Surrogate-model predictions

formula  space group  case  theory  remark  result
wurtzite aluminum nitride  -  Se(N)–Ge(Al) pair  estimated HSE06  shallow levels aren't counted  (0/-) charge transition level above the VBM 5.4 eV
cubic scandium(III) oxide  No. 206  Te(O)–Cd(Sc) pair  estimated HSE06  shallow levels aren't counted  (5+/3+) charge transition level above the VBM 0.24 eV
HfZrO4  Pc  interstitial H next to interstitial Li, an ordered alloy  ML-estimated HSE06  shallow levels aren't counted  (2+/0) charge transition level above the VBM 3.76 eV
monoclinic HfO2  P21/c  Nb on Hf's site next to P on O's site  surrogate HSE06  shallow levels aren't counted  (8+/6+) charge transition level above the VBM 1 eV